These notes report only estimates from a machine-learned model of what the named methods would give, not calculations or measurements. Some random noise has been added.

For the Ni (111)/TaN-terminated ε-TaN-type TaN (11-21) stack with F at an areal density of 3.8 nm^-2 between the layers (remark: this method has passed no lab check, and failed one on pairs that react), the separation energy per unit area (after relaxation, impurity kept on the side that minimizes the energy) expected from ML-r2SCAN+rVV10 is about 1.81 J/m².
What does ML-r2SCAN meta-GGA give for the segregation energy (best interface site versus semiconductor bulk, negative values favour pile-up) of the HfSi/Ge (110) interface with Pt at an interstitial site (remark: an idealized interface)? -3.2 eV.
ML-r2SCAN meta-GGA predicts the bulk-to-interface segregation energy for a substitutional Mg atom at the buried interface of BaSi-covered Si (100) (remark: an idealized interface) to be about -2.7 eV.
[ML-r2SCAN meta-GGA] The segregation energy (minimum dopant energy over interface sites minus its energy within the semiconductor) for FeB4 on SiGe (100) with substitutional Ga on the Si site at the interface (remark: an idealized interface) is -0.65 eV.
Within ML-HSE06 hybrid DFT, the E$_{b}$ (energy cost of separating the pair) for neutral defects for Nb on Si's site next to Se on Ge's site in zinc-blende SiGe (F-43m, an ordered alloy) comes to about 1.31 eV.
Checked the ML-r2SCAN meta-GGA minimum segregation energy (interface minus semiconductor interior, at the most favourable site) for an extra Nb atom between lattice sites at the Si (100) face beneath a layer of Ta0.6Si0.4O2.3 (remark: an idealized interface; a learned potential made the glass) and got -0.16 eV.
For a system consisting of the interface between In (101) and TaN-terminated Ta2N (11-21) containing H at 6.9 atoms per nm² (remark: not checked against measurements), the ML-r2SCAN meta-GGA film-substrate work of separation (including relaxation, with the impurity remaining on the surface where it is more stable) is 1.3 J/m².
We report the ML-r2SCAN meta-GGA best-site segregation energy for an extra Li atom between lattice sites at the junction of Hf3Si2 (U3Si2 type) and Si (100) (remark: an idealized interface) as -0.25 eV.
ML-HSE06 hybrid DFT predicts the binding energy (positive if they attract) (between neutral defects) for the (Ga_Si + Ruᵢ) complex in zinc-blende Si₀.₅Ge₀.₅ (an ordered alloy) to be 1.4 eV.
If ML-HSE06 hybrid DFT is used for the Li-vacancy pair (LiGa–VIn) in CuAu-I ordered In₀.₅Ga₀.₅As (an ordered alloy), the resulting complex binding energy (neutral pair from neutral constituents, positive means attraction) is about 1.1 eV.
For an overlayer of CuPd (110) on LaAlO3 (10-14) with 1.1e15 atoms/cm² of Cl at the buried interface (remark: this method failed a lab check: a work of adhesion's change between two substrates), the work of adhesion (energy per area to part the interface into relaxed surfaces, leaving the impurity where the energy is lower) expected from ML-r2SCAN+rVV10 is 0.8 J/m².
[ML-HSE06 hybrid DFT] The binding energy of the complex (energy released on pairing) for neutral defects for a Pd interstitial next to a Sb substitutional on Al (Pd_i–Sb_Al) in aluminum nitride (AlN) is 1.03 eV.
Q: What is the ML-r2SCAN+rVV10 work of separation (relaxed, with the impurity staying on whichever surface gives the lower energy) for a layer of Nb (110) on a substrate of MgO (001) with a sheet density of 7.1e14 B atoms per cm² sandwiched between them (remark: this method failed a lab check: a work of adhesion's change between two substrates)? A: 0.97 J/m².
